{"formula": "AlIr₃B₂", "sg": "P6/mmm", "xc": "ML-r²SCAN", "E_form [eV/atom]": -0.38}